A fitted model's guesses for known or invented materials (not simulated directly):

[ML-r2SCAN+U] Ba3Mn2TiO9 [P4mm], at a temperature of 300 K: lattice thermal conductivity κl in the c direction = 5 W/m-K
[ML-r²SCAN] BaVO3Cl [Pnma], at a temperature of 300 K: lattice thermal conductivity κl in the c direction = 1.4 W/m-K
[ML-r2SCAN+rVV10] Cs3CaDy2YTe7 [P-1], at 300 K: lattice thermal conductivity κl in the c direction = 1.2 W/m-K
[ML-r2SCAN+rVV10] TlLaS2 [R-3m], at a temperature of 300 K: lattice thermal conductivity κl in the c direction = 1.1 W/m-K
[ML-r2SCAN+rVV10] VIn3S4Cl4 [Pnnm], at a temperature of 300 K: lattice thermal conductivity κl in the c direction = 1.9 W/m-K
[ML-r2SCAN+U] MgMn6V2W2O18 [Cc], at 300 K: lattice thermal conductivity κl in the c direction = 2.4 W/m-K
[ML-r2SCAN+rVV10] Sn3SiTe4 [R3m], at 300 K: lattice thermal conductivity κl in the c direction = 1.5 W/m-K
[ML-r²SCAN] lanthanum aluminate (LaAlO3) [P63/mmc], at a temperature of 300 K: lattice thermal conductivity κl in the c direction = 10 W/m-K